ML estimates (not simulated directly)

When a silicon-on-tin antisite defect in Mg2P4SiSn (I-4) (growth conditions giving the lowest defect formation energy) is calculated with ML-r²SCAN with HSE06 band edges (remark: further charges may be stable), the formation energy with Fermi level at valence band top (charge 0) is 0.20 eV. We ran ML-r²SCAN with HSE06 band edges on a lithium atom occupying a neptunium lattice site in N7Np2Th2 (Fd-3m) (growth conditions giving the lowest defect formation energy) (remark: further charges may be stable) and found that its formation energy with Fermi level at valence band top (charge 0) is 4.82 eV. When a bromine atom occupying a selenium lattice site in Se2Te (R-3m) (growth conditions giving the lowest defect formation energy) is calculated with ML-r²SCAN+rVV10 with HSE06 band edges (remark: further charges may be stable), the formation energy with Fermi level at valence band top (charge 0) is 0.54 eV. When a nitrogen atom occupying an oxygen lattice site in O4TaY (C2/c) (growth conditions giving the lowest defect formation energy) is calculated with ML-r²SCAN with HSE06 band edges (remark: further charges may be stable), the formation energy with Fermi level at valence band top (charge 0) is 2.42 eV.